Estimates for ideal, clean interfaces

We ran ML-estimated r2SCAN+rVV10 on SrMg₂N₂(0001)/Sb₂TeSe₂(0001) and found that its interfacial work of separation is 0.5 J/m^2.
When P-6m2 WN(10-10) on I4/mmm MoSi2(101) is calculated with ML-estimated r2SCAN+rVV10, the interfacial work of separation is 2.1 J/m^2.
When LaPd₃(110)/PdCoO₂(011̄2) is calculated with ML-estimated r2SCAN+rVV10, the interfacial work of separation is 2.6 J/m^2.
When Mo₃Ga(111)/Nb(100) is calculated with ML-estimated r2SCAN+rVV10, the interfacial work of separation is 4.8 J/m^2.
We ran ML-estimated r2SCAN+rVV10 on NbAu₂(101̄0)/Cd(101̄0) and found that its interfacial work of separation is 3 J/m^2.
When Cmcm TaB(010) on Pnma Ca2Ge(100) is calculated with ML-estimated r2SCAN+rVV10 (remark: this method failed a lab check: work of separation), the interfacial work of separation is 1.7 J/m^2.
We ran ML-estimated r2SCAN+rVV10 on Hf₅Al₃N(101̄0)/Zr₃Al₃C₅(0001) and found that its interfacial work of separation is 2.6 J/m^2.
We ran ML-estimated r2SCAN+rVV10 on Co₂Si(100)/Ta₅Si₃(110) and found that its interfacial work of separation is 5.4 J/m^2.
We ran ML-estimated r2SCAN+rVV10 on Sr(101̄0)/Li(111) and found that its interfacial work of separation is 0.8 J/m^2.
When RhSi(110) covered by La(111) is calculated with ML-estimated r2SCAN+rVV10 (remark: this method has passed no lab check, and failed one on pairs that react), the interfacial work of separation is 3.1 J/m^2.
We ran ML-estimated r2SCAN+rVV10 on Pd₂Ge(101̄0)/NbAs₂(201̄) and found that its interfacial work of separation is 2.4 J/m^2.
We ran ML-estimated r2SCAN+rVV10 on TiCoSb(110)/TlBr(100) and found that its interfacial work of separation is 0.6 J/m^2.
We ran ML-estimated r2SCAN+rVV10 on I4/mcm Pt3Ge(101) on P6222 NbSi2(10-10) and found that its interfacial work of separation is 3.6 J/m^2.
When Pm-3m NiAl(110) on Cmmm Nb5B6(010) is calculated with ML-estimated r2SCAN+rVV10, the interfacial work of separation is 3.9 J/m^2.
When Pa-3 CuS2(100) on Pm-3m KMgH3(110) is calculated with ML-estimated r2SCAN+rVV10 (remark: this method failed a lab check: work of separation), the interfacial work of separation is 0.7 J/m^2.
When WC-terminated W₂C(110) covered by Li(110) is calculated with ML-estimated r2SCAN+rVV10 (remark: this method has passed no lab check, and failed one on pairs that react), the interfacial work of separation is 2.7 J/m^2.